Estimated by a model fitted to DFT

Pnma LaFeO3(110) on a R-3m AgScO2(0001) substrate / surrogate r²SCAN+rVV10 / work of separation (WoS) 1.81 J/m²
P-3m1 Zr5Te6(11-20) on a Pm-3m TmAu(100) substrate / surrogate r²SCAN+rVV10 / work of separation (WoS) 2.06 J/m²
Pnma Ir3Si4(100) on a P42/nmc ZrO2(001) substrate / surrogate r²SCAN+rVV10 (remark: this method failed a lab check: work of separation) / work of separation (WoS) 1.79 J/m²
P63/mmc AuSn(10-10) on a R-3m NaInS2(10-14) substrate / surrogate r²SCAN+rVV10 (remark: this method failed a lab check: work of separation) / work of separation (WoS) 0.48 J/m²
Al(111) on LiGaO2(100) (β-NaFeO2 structure) / surrogate r²SCAN+rVV10 (remark: this method failed a lab check: a work of adhesion's change between two substrates) / interfacial cleavage energy 1.92 J/m²
P4/nmm Bi2OS2(001) on Fm-3m SnTe(100) / surrogate r²SCAN+rVV10 / work of separation (WoS) 0.36 J/m²
P63/mmc PtSb(10-10) on Fddd TiSi2(001) / surrogate r²SCAN+rVV10 / work of separation (WoS) 1.56 J/m²
R-3 MnTiO3(0001) on a R-3c CaCO3(0001) substrate / surrogate r²SCAN+rVV10 / work of separation (WoS) 1.22 J/m²
Im-3m V(110) on a Cmce Ga(100) substrate / surrogate r²SCAN+rVV10 / work of separation (WoS) 3.51 J/m²
Pnma NiSi(001) on P6322 CaTa4O11(10-12) / surrogate r²SCAN+rVV10 (remark: this method failed a lab check: work of separation) / work of separation (WoS) 1.9 J/m²
Fd-3m Ti2C(100) on a Fm-3m YSb(100) substrate / surrogate r²SCAN+rVV10 / work of separation (WoS) 2.06 J/m²
Cmcm TiSi2(010) on a C2/c Ta2O5(111) substrate / surrogate r²SCAN+rVV10 (remark: this method failed a lab check: work of separation) / work of separation (WoS) 1.86 J/m²
Fm-3m NaBr(100) on a P42/nmc ZrO2(001) substrate / surrogate r²SCAN+rVV10 / work of separation (WoS) 0.27 J/m²
Mg(0001) on Mg-ended MgB2(0001) (aluminium diboride structure) / surrogate r²SCAN+rVV10 (remark: this method has passed no lab check, and failed one on pairs that react) / interfacial cleavage energy 1.48 J/m²
Pm-3m YbIn(110) on F-43m ScNiBi(110) / surrogate r²SCAN+rVV10 (remark: this method failed a lab check: work of separation) / work of separation (WoS) 1.84 J/m²
Pm-3m MgPd(100) on R-3m KLaS2(0001) / surrogate r²SCAN+rVV10 (remark: this method failed a lab check: work of separation) / work of separation (WoS) 0.36 J/m²